Properties predicted by machine learning for possibly hypothetical materials (not simulated directly):

Calculations on K2Ag2SnS4 (space group P2/c) with ML-r²SCAN yield a ⟨ωph⟩ of 149 cm-1.

With ML-r²SCAN, we obtain for Sc2RuSb2 (space group C2/m) a ⟨ωph⟩ of 155 cm-1.

Calculations on MgYMo2O8 (space group I-4) with ML-r2SCAN+U yield a ⟨ωph⟩ of 374 cm-1.

With ML-r2SCAN+U, we obtain for Sr2Mg(SO3)3 (space group P-1) a ⟨ωph⟩ of 412 cm-1.

Calculations on NiTi4(PO4)6 (space group R-3) with ML-r2SCAN+U yield a ⟨ωph⟩ of 505 cm-1.

Calculations on RhP5 (space group Cm) with ML-r2SCAN+rVV10 yield a ⟨ωph⟩ of 311 cm-1.

With ML-r²SCAN, we obtain for SrMg2Au2N4 (space group Cm) a ⟨ωph⟩ of 334 cm-1.

Calculations on NaBi2O3F (space group P4mm) with ML-r2SCAN+rVV10 yield a ⟨ωph⟩ of 246 cm-1.